Al4Ni3RhY2 [P-4m2] by ML-r²SCAN -> elastic constant (C13) 108 GPa
Re(0001) on B-ended AlB2(10−14) (aluminium diboride structure) by ML-r2SCAN+rVV10 -> spacing 1.61 Å
Al3Pd2 [P-1] by ML-r²SCAN -> lowest plasma frequency 4.49 eV
Cs4GeSeSO5 [P321] by ML-r2SCAN+rVV10 and r2SCAN -> largest thickness coupling k2 0.57 %
PtIrCu2Ga12 [P4_332] by ML-r²SCAN -> interband ε2 (3 eV) 16.2
Sc3Cu3Si6NiAu2 [I-4m2] by ML-r²SCAN -> reflectance (dip in reflectance) 48.4 %
TcIn4 [I4/m] by ML-r²SCAN -> daylight through a 10 nm film 15.5 %
SbO5P [Pna2_1] by ML-r²SCAN -> birefringence 0.034
AlNi2YC [Cmcm] by ML-r²SCAN -> permittivity at 633 nm (ε2) 15.9
PdMnSrAs2 [I-4m2] by ML-r²SCAN -> unscreened plasma energy of free electrons 3.43 eV
Eu4Mn [I41/amd] by ML-r²SCAN -> spin polarisation of current -6 %
Np3Pu3C8N4 [P6/mmm] by ML-r²SCAN -> lead of parallel spins over the best other order -18 meV per magnetic atom
C8Cs7Br3N2O3 [P-1] by ML-r2SCAN+rVV10 -> distance to the next conduction band 0.04 eV
SrPb3Br8 [R-3m] by ML-r2SCAN+rVV10 shifted to the HSE06 gap -> refractive index at long wavelengths 2.09
BaF2(110) [Fm-3m] on an InP(100) [F-43m] substrate by ML-r2SCAN+rVV10 -> interface dipole -1.84 eV
MoNb5 [Cmmm] by ML-r²SCAN -> bulk over shear modulus 6.26
TiTa2AlC2 [I-4m2] by ML-r²SCAN -> volume 12.9 Å³/atom
Ga5Ca4As [Cm] by ML-r2SCAN+rVV10 -> Debye temperature of the mean phonon frequency 280 K
Co2MoTi3 [P4/mmm] by ML-r²SCAN -> daylight through a 10 nm film 17.0 %
LiY3GeIrO9 [P6_3mc] by ML-HSE06 -> lead of parallel spins over the best other order -1 meV per magnetic atom
In8Ca4I8Br7F [C2/m] by ML-r2SCAN+rVV10 shifted to the HSE06 gap -> birefringence at long wavelengths 0.088
NaInO2 [I41/amd] by ML-r²SCAN -> Poisson ratio 0.259
YAlGa7Sn14Hg7As30 [P-1] by ML-r2SCAN+rVV10 -> volume 26.3 Å³/atom
Mg3NiPt12 [Pmm2] by ML-r²SCAN -> net moment 0.003 μB/atom
Ir4Si5(001) [P2_1/m]/InF3(11-20) [R-3c], lattice match 2 by ML-r2SCAN+rVV10 with HSE06 band edges (remark: this method failed a lab check) -> hole barrier 5.74 eV
PtCeSb [F-43m] by ML-r2SCAN+rVV10 -> vibrational free energy (298 K) -56 meV/atom
HfOsMg4 [P4/mmm] by ML-r²SCAN -> lead of parallel spins over the best other order -1 meV per magnetic atom
Ba2Ge3O8 [C2/m] by ML-r²SCAN -> predicted least direct gap slope with log volume -6.26 eV
NiHgO2 [C2/m] by ML-r²SCAN -> refractive index 2.60
NdPr2Sr6F21 [P-1], (0 0 1) facet by ML-r2SCAN+rVV10 (remark: 4f levels left out) -> predicted gap at face 6.67 eV
CuSrNa2Si4P7 [P-1] by ML-r²SCAN -> Debye temperature 379 K
CaPt2O4 [Pbcm], (100) surface by ML-r²SCAN -> tensile surface stress averaged over directions -0.16 N/m